| Crystal | Symmetry | Case | Theory | Remark | Result |
|---|---|---|---|---|---|
| cubic Si(100) deposited on orthorhombic RbO(011) | - | - | ML-r2SCAN+rVV10 with HSE06 band edges | - | band offset VBM(Si) − VBM(RbO) 0.48 eV |
| Cr$_{6}$SrGe$_{6}$(011) slab | Amm2 | - | ML-DFT (r2SCAN) | - | work function φ 3.96 eV |
| Mn$_{3}$Ca$_{2}$O$_{8}$ | C2/m | - | ML-hybrid DFT (HSE06) | - | electronic dielectric constant 4.88 |
| amorphous silicon lithium oxide (Li/(Si+Li) = 0.34) | - | - | ML-DFT (r2SCAN) | a learned potential made the glass | static dielectric constant 5.36 |
| Tl$_{3}$Ag deposited on amorphous HfSiO$_{4}$ | - | - | ML-DFT (r2SCAN) | a learned potential made the glass; this method failed a lab check | effective metal work function 4.01 eV |
| NiCo$_{2}$Ca$_{2}$C$_{4}$O$_{13}$ | C2/c | at 300 K | ML-r2SCAN+U | - | monoisotopic lattice thermal conductivity 3.4 W m-1 K-1 |
| tetragonal SmSF(001) deposited on cubic GaN(110) | - | - | ML-r2SCAN+rVV10 with HSE06 band edges | 4f levels left out | band offset VBM(SmSF) − VBM(GaN) -0.02 eV |
| monolayer GaTe in contact with Ta(110) | - | - | ML-r2SCAN+rVV10 with HSE06 band edges | this method failed a lab check | electron Schottky barrier 0.71 eV |
| amorphous silicon gallium hafnium oxide (Ga/(Si+Ga+Hf) = 0.36, Hf/(Si+Ga+Hf) = 0.18) | - | - | ML-r2SCAN+rVV10 | a learned potential made the glass | Young's modulus (Y) 81 GPa |
| Fe$_{4}$Bi$_{2}$Se$_{9}$ | Pbam | neutral missing Bi atom, Bi-rich | ML-r2SCAN+U | - | E$_{form}$ 2.17 eV |
| tetragonal BiOCl(001)/orthorhombic NiFe$_{2}$O$_{4}$(100) [spinel (110)] | - | - | ML-r2SCAN+rVV10 | this method failed a lab check | ideal work of separation (W$_{sep}$) 0.59 J/m2 |
| Sn$_{3}$In$_{8}$Sb$_{3}$Se$_{2}$ | C2/m | - | ML-r2SCAN+rVV10 | - | predicted energy gap 0.00 eV |
| Rh$_{5}$Y$_{7}$O$_{2}$ | Immm | - | ML-DFT (r2SCAN) | without LO-TO splitting | highest optical phonon frequency at Γ 377 1/cm |
| Mo(110) on YF3(111) (β-YF3 structure) | - | - | ML-r2SCAN+rVV10 with HSE06 band edges | - | electron Schottky barrier 3.65 eV |
| SnTl$_{2}$ClF$_{5}$ | I4mm | - | ML-r2SCAN+rVV10 | - | conduction-band effective mass 0.62 m_0 |
| amorphous Si–As–Te–Se (8 at.% Si, 5 at.% As, 63 at.% Te and 24 at.% Se) | - | - | an ML model of a learned potential | - | dens. 5.03 g/cm3 |
| orthorhombic ZrGe$_{2}$(001)/cubic Li$_{2}$Se(111) | - | - | ML-r2SCAN+rVV10 | this method failed a lab check | ideal work of separation (W$_{sep}$) 0.51 J/m2 |
| β-AlIn0.25Ga0.75O3/β-Al1.5In0.5O3 on β-Ga2O3(010) | - | - | an ML model of a dielectric-dependent hybrid + SOC | this method failed a lab check | band offset VBM(β-AlIn$_{0.25}$Ga$_{0.75}$O$_{3}$) − VBM(β-Al$_{1.5}$In$_{0.5}$O$_{3}$) 0.15 eV |
| a-SiO$_{2}$/a-HfO$_{2}$ (oxide layer: 75% Ag + 25% Y) | - | - | ML-DFT (r2SCAN) | a learned potential made the glass; this method failed a lab check; the HfO2 is largely crystalline | ΔV$_{th}$ -0.892 V |
| amorphous zinc indium tungsten oxide (In/(Zn+In+W) = 0.11, W/(Zn+In+W) = 0.09) | - | - | ML-r2SCAN+rVV10 | a learned potential made the glass | per-atom formation energy -1.69 eV per atom |
| bilayer YMoS4 | - | - | ML-r2SCAN+rVV10 | this method failed a lab check | work of adhesion (W$_{ad}$) 0.298 J/m2 |
| Fe3Ir | Pm-3n | (221) surface | ML-r2SCAN+rVV10 | - | γ$_{surf}$ 2.93 J/m2 |
| iridium | Fm$\bar{3}$m | isolated Sr impurity | ML-DFT (r2SCAN) | - | solution energy relative to the elemental solute 3.53 eV |
| Rh$_{9}$NbTa$_{2}$ | P4/mmm | paired Nb-on-Ta and Ta-on-Nb antisites, charge: 0 | ML-DFT (r2SCAN) | - | ΔE for site exchange of a nearby atom pair -0.01 eV |